# Predictions of a model fitted to DFT for real and hypothetical materials

| Formula | Symmetry | Method | Reflectivity at 450 nm [%] |
|---|---|---|---|
| rhombohedral Sr3MgPt8 | R3m | ML-DFT (r2SCAN) | 51.6 |
| tetragonal Zr2MoCu | P4/mmm | ML-DFT (r2SCAN) | 52.6 |
| tetragonal URuSi3 | I4mm | ML-DFT (r2SCAN) | 49.6 |
| trigonal Y6Ti2V2Sb5 | P3m1 | ML-DFT (r2SCAN) | 41.1 |